Machine-learning estimates, not calculations

ML-predicted r²SCAN+rVV10 predicts that hexagonal Co(10-10) covered by cubic RuAl(110) has an ideal work of separation (W_sep) of 4.2 J m⁻².
ML-predicted r²SCAN+rVV10 gives orthorhombic Zr2Se(010) covered by hexagonal Pd2Si(10-10) an ideal work of separation (W_sep) of 3.4 J m⁻².
ML-predicted r²SCAN+rVV10 predicts that P6/mmm LaCu2(10-11) on Fm-3m Au(111) has an ideal work of separation (W_sep) of 2.6 J m⁻².
ML-predicted r²SCAN+rVV10 gives Fm-3m Pt(100) on Cmc21 WP2(111) an ideal work of separation (W_sep) of 3.9 J m⁻².
ML-predicted r²SCAN+rVV10 gives cubic GaAs(110) covered by orthorhombic CaNb2O4(100) an ideal work of separation (W_sep) of 1 J m⁻².
ML-predicted r²SCAN+rVV10 gives cubic ZrN(100) covered by cubic Nb3Ge(100) an ideal work of separation (W_sep) of 2.7 J m⁻².
ML-predicted r²SCAN+rVV10 predicts that trigonal MgBr2(0001) covered by orthorhombic LaRh(010) (remark: this method failed a lab check: work of separation) has an ideal work of separation (W_sep) of 0.3 J m⁻².
ML-predicted r²SCAN+rVV10 predicts that trigonal PdTe2(0001) covered by rhombohedral Ni3S2(10-11) has an ideal work of separation (W_sep) of 0.9 J m⁻².
ML-predicted r²SCAN+rVV10 gives P63mc ZnO(0001)B on Pnma SrZnO2(001) an ideal work of separation (W_sep) of 1.8 J m⁻².
ML-predicted r²SCAN+rVV10 predicts that Ti(0001)/ZrSi(111) (remark: this method has passed no lab check, and failed one on pairs that react) has a separation work of 4 J m⁻².
ML-predicted r²SCAN+rVV10 predicts that tetragonal BaNb4O6(001) covered by cubic Pd(100) has an ideal work of separation (W_sep) of 2 J m⁻².
ML-predicted r²SCAN+rVV10 predicts that Pm-3m TiRu(110) on Fd-3m HfW2(110) has an ideal work of separation (W_sep) of 5.1 J m⁻².
ML-predicted r²SCAN+rVV10 predicts that cubic InSb(110) covered by hexagonal NiSb(0001) (remark: this method failed a lab check: work of separation) has an ideal work of separation (W_sep) of 1.9 J m⁻².
ML-predicted r²SCAN+rVV10 predicts that cubic SiGe(110) covered by cubic LaPt2(110) (remark: this method failed a lab check: work of separation) has an ideal work of separation (W_sep) of 2.8 J m⁻².
ML-predicted r²SCAN+rVV10 gives C2/m TaSb2(001) on Pm-3m Na3OCl(110) (remark: this method failed a lab check: work of separation) an ideal work of separation (W_sep) of 1 J m⁻².
ML-predicted r²SCAN+rVV10 predicts that Pbam Ca2SnO4(010) on F-43m GaN(111)B has an ideal work of separation (W_sep) of 2.4 J m⁻².
ML-predicted r²SCAN+rVV10 predicts that orthorhombic AuSn4(010) covered by cubic Sc3InN(100) has an ideal work of separation (W_sep) of 2 J m⁻².
ML-predicted r²SCAN+rVV10 gives cubic Au(111) covered by hexagonal VP(10-10) an ideal work of separation (W_sep) of 1.9 J m⁻².
ML-predicted r²SCAN+rVV10 gives cubic Ra(110) covered by cubic CoSi(110) an ideal work of separation (W_sep) of 2 J m⁻².
ML-predicted r²SCAN+rVV10 predicts that Li(110) on TiO2(001) (anatase structure) (remark: this method failed a lab check: a work of adhesion's change between two substrates) has a separation work of 2.2 J m⁻².
ML-predicted r²SCAN+rVV10 predicts that cubic Li3Sb(110) covered by cubic TiW(100) [bcc (100)] (remark: this method failed a lab check: work of separation) has an ideal work of separation (W_sep) of 1.7 J m⁻².
ML-predicted r²SCAN+rVV10 gives tetragonal GeO2(101) covered by orthorhombic BaI2(001) an ideal work of separation (W_sep) of 0.5 J m⁻².
ML-predicted r²SCAN+rVV10 predicts that cubic InP(100) covered by tetragonal Ga2Te5(121) has an ideal work of separation (W_sep) of 0.9 J m⁻².
ML-predicted r²SCAN+rVV10 gives cubic TiRu(111) covered by hexagonal TaB2(10-11) an ideal work of separation (W_sep) of 3.9 J m⁻².